Rough figures, taken from calculations and perturbed at random

wurtzite GaN (space group P63mc), B on Ga's site next to a vacancy of Ga by approximate hybrid DFT (HSE06) (remark: B_Ga–v_Ga can rearrange into a lower defect) => E<sub>bind</sub> (B<sub>Ga</sub><sup>0</sup> + Va<sub>Ga</sub><sup>-3</sup> → (B<sub>Ga</sub>–Va<sub>Ga</sub>)<sup>-3</sup>, positive = bound) 0.62 eV
rutile tin dioxide (space group #136), pair made of an antimony-on-tin substitution and a niobium-on-tin substitution by approximate hybrid DFT (HSE06) => E<sub>bind</sub> (Nb<sub>Sn</sub><sup>+1</sup> + Sb<sub>Sn</sub><sup>+1</sup> → (Nb<sub>Sn</sub>–Sb<sub>Sn</sub>)<sup>+2</sup>, positive = bound) -0.31 eV